Predictions of a model fitted to DFT for known or invented materials (not first-principles results)

| Compound | Space group | Functional | Remark | Estimated least direct gap [eV] |
|---|---|---|---|---|
| Dy2(SiN2)3 | C2/m | ML-HSE06 | 4f levels left out | 3.8 |
| monoclinic CsFRh<sub>2</sub>S<sub>3</sub> | P2<sub>1</sub>/m | ML-r2SCAN | - | 1.1 |
| triclinic BiInO<sub>8</sub>Rb<sub>2</sub>TaY | P-1 | ML-HSE06 | - | 4.3 |
| rhombohedral MgMnS<sub>6</sub>Zr<sub>2</sub> | R3 | ML-HSE06 | - | 2.2 |
| GeSnMoO7 | P-1 | ML-r2SCAN | - | 2.4 |
| triclinic InSe<sub>6</sub>Sn<sub>4</sub> | P1 | ML-r2SCAN+rVV10 | - | 0.6 |
| rhombohedral AuCu<sub>3</sub>O<sub>2</sub> | R-3m | ML-HSE06 | - | 2.0 |
| monoclinic ordered MgSiAs<sub>0.5</sub>P<sub>1.5</sub> | C2 | ML-r2SCAN | - | 1.6 |
| C28H22N2O18Sm2 | P-1 | ML-HSE06 | 4f levels left out | 4.1 |
| NiMoF8 | P2/c | ML-HSE06 | - | 3.8 |
| orthorhombic Bi<sub>2</sub>BrLaO<sub>6</sub> | Pnma | ML-r2SCAN | - | 1.7 |
| monoclinic N<sub>3</sub>NaSrU | C2/c | ML-HSE06 | - | 2.4 |
| orthorhombic HfMn<sub>3</sub>O<sub>8</sub> | Pmmm | ML-HSE06 | - | 2.2 |
| triclinic Cl<sub>2</sub>H<sub>12</sub>N<sub>2</sub>OSe<sub>22</sub> | P-1 | ML-HSE06 | - | 2.3 |
| Yb2HgO4 | C2/m | ML-HSE06 | - | 3.8 |
| BaLa2Se4 | Cmcm | ML-r2SCAN+rVV10 | - | 1.7 |
| orthorhombic At<sub>2</sub>Ba<sub>6</sub>Cl<sub>5</sub>H<sub>5</sub> | Cmcm | ML-HSE06 | - | 4.2 |
| rhombohedral AgBi<sub>2</sub>MnO<sub>6</sub> | R3 | ML-HSE06 | - | 1.4 |
| monoclinic Br<sub>2</sub>Cs<sub>5</sub>H<sub>3</sub> | C2/m | ML-r2SCAN+rVV10 | - | 3.3 |
| hexagonal B<sub>6</sub>Be<sub>4</sub>O<sub>12</sub>Se | P6<sub>3</sub>mc | ML-r2SCAN | - | 6.9 |
| monoclinic PS<sub>9</sub> | C2 | ML-PBEsol | - | 1.8 |
| triclinic Al<sub>2</sub>Ba<sub>6</sub>Ga<sub>4</sub>O<sub>10</sub>S<sub>5</sub> | P-1 | ML-HSE06 | - | 4.1 |
| orthorhombic ordered Sr<sub>0.4</sub>Ca<sub>0.6</sub>Al<sub>1.2</sub>In<sub>0.8</sub>Te<sub>4</sub> | Amm2 | ML-HSE06 | - | 1.9 |
| monoclinic Cu<sub>3</sub>S<sub>2</sub>Tl | C2/m | ML-r2SCAN | - | 0.6 |
| tetragonal BInSb<sub>2</sub> | I-42d | ML-HSE06 | - | 0.9 |
| Y8Sc7AgTe23 | P-1 | ML-HSE06 | - | 1.2 |
| monoclinic CaH<sub>4</sub>Pb | C2/c | ML-r2SCAN+rVV10 | - | 2.3 |
| monoclinic BiGdSe<sub>3</sub> | P2<sub>1</sub>/m | ML-r2SCAN+rVV10 | - | 1.6 |
| trigonal Ac<sub>6</sub>Ga<sub>2</sub>Sr<sub>3</sub>Te<sub>21</sub>Zr<sub>3</sub> | P3m1 | ML-HSE06 | - | 1.0 |
| K2Tl4SbBr9 | C2 | ML-r2SCAN+rVV10 | - | 2.5 |
| orthorhombic AgS<sub>3</sub>SrY | Pnma | ML-r2SCAN+rVV10 | - | 2.0 |
| SI4 | C2/c | ML-r2SCAN+rVV10 | - | 1.5 |